Neural-network predictions (not simulated directly)

| compound | symmetry | theory | hole polaron stabilization energy [meV] |
|---|---|---|---|
| tetragonal Ag6TaVS8 | P-4m2 | ML-r2SCAN+rVV10 and r2SCAN | 9.4 |
| monoclinic ZnSn2S3 | P2_1/m | ML-r2SCAN+rVV10 and r2SCAN | 32 |
| monoclinic Sr4Bi2O | C2/m | ML-r²SCAN | 24.6 |
| NiH22C14N6O9 | P-1 | ML-r2SCAN+rVV10 and r2SCAN | 206 |
| monoclinic CsK2RbPNO3 | C2 | ML-r²SCAN | 297 |
| Al2SnGeSe2 | P-1 | ML-r2SCAN+rVV10 and r2SCAN | 12.9 |
| trigonal BaBe2S3 | P-3m1 | ML-r2SCAN+rVV10 and r2SCAN | 73 |
| monoclinic Li3Al13InGe3Sb11 | P2_1 | ML-r2SCAN+rVV10 and r2SCAN | 6.8 |